Machine-learning estimates, not calculations

ML-predicted r²SCAN+rVV10 run on hexagonal Re(10-10)/monoclinic TiO(001) finished: work of separation = 3.59 J/m²